* Ag$_{10}$Si$_{6}$F [I-42m]: ML-DFT (r2SCAN) shear modulus of elasticity 29.2 GPa
* Ge$_{2}$W$_{3}$O$_{13}$ [P4/nmm]: ML-r²SCAN+U shear modulus of elasticity 87 GPa
* Sr$_{2}$Pt$_{3}$InGa$_{4}$ [P-4m2]: ML-DFT (r2SCAN) shear modulus of elasticity 25.4 GPa
* HfZr$_{2}$Pd [P4mm]: ML-DFT (r2SCAN) shear modulus of elasticity 47.9 GPa
* In3Fe3AgPt22Au [P2/m]: ML-r²SCAN+rVV10 shear modulus of elasticity 72 GPa
* ZnRh$_{3}$Pd$_{4}$ [Cmce]: ML-DFT (r2SCAN) shear modulus of elasticity 73 GPa
* V$_{5}$Pb$_{4}$Pt [P4/mmm]: ML-DFT (r2SCAN) shear modulus of elasticity 28.7 GPa
* Ni$_{3}$Ge [P6$_{3}$/mmc]: ML-DFT (r2SCAN) shear modulus of elasticity 77 GPa
* Mg$_{3}$NiPd$_{2}$ [P-3m1]: ML-DFT (r2SCAN) shear modulus of elasticity 38.2 GPa
* Sr$_{2}$Be$_{3}$SnO$_{6}$ [P3m1]: ML-r²SCAN+rVV10 shear modulus of elasticity 63 GPa
* Cu$_{4}$VS$_{4}$ [P2$_{1}$/c]: ML-DFT (r2SCAN) shear modulus of elasticity 28.1 GPa
* YSn$_{2}$Ge [P4/mmm]: ML-DFT (r2SCAN) shear modulus of elasticity 19.0 GPa